{"formula": "AsScS₃", "sg": "P2₁, #4", "xc": "ML-r2SCAN", "Eb (hole polaron) [meV]": 44}
{"formula": "Zr₃TaO", "sg": "Pmmm, #47", "xc": "ML-r2SCAN", "ε″ (interband, 5 eV)": 8.8}
{"formula": "Ra2CuUO6", "sg": "P1", "xc": "ML-r2SCAN", "F_vib(600 K) [meV atom⁻¹]": -115}
{"formula": "BaSrCa₂MgGa₂Pd", "sg": "R3̄, #148", "xc": "ML-r2SCAN", "lightness (L*)": 79.7}
{"formula": "RbSnIO6", "sg": "P6322", "xc": "ML-r2SCAN + SOC", "spin splitting of the valence band [meV]": 0.43}
{"formula": "Sr₃Zr₂NpSc₂O₁₃", "sg": "I4/mmm, #139", "xc": "ML-r2SCAN+rVV10", "atomic volume [Å3/atom]": 13.5}
{"formula": "YZrNiSb₂Ru₅", "sg": "P6/mmm, #191", "xc": "ML-r2SCAN", "lowest unscreened intraband plasma energy over electric-field directions [eV]": 2.43}
{"formula": "Mg₂Ti₄SnPtO₁₄", "sg": "R3̄, #148", "xc": "ML-r2SCAN", "F_vib(298 K) [meV atom⁻¹]": 54}
{"formula": "SmHoGa₂Si₂Tc₆", "sg": "Pmm2, #25", "xc": "ML-r2SCAN+rVV10", "atomic volume [Å3/atom]": 16.5}
{"formula": "(NH₄)₆Cd₆RhF₂₁", "sg": "R3̄, #148", "xc": "ML-HSE06", "estimated band gap with SOC [eV]": 4.02}
{"formula": "Y₃CP", "sg": "P1̄, #2", "xc": "ML-r2SCAN", "remark": "probably metallic, and in good metals electrons carry most of the heat", "theoretical minimum κL [W/(m K)]": 0.85}
{"formula": "KAg₂SbH₆", "sg": "R3, #146", "xc": "ML-r2SCAN", "bandgap (r2SCAN, SOC not included) [eV]": 2.10}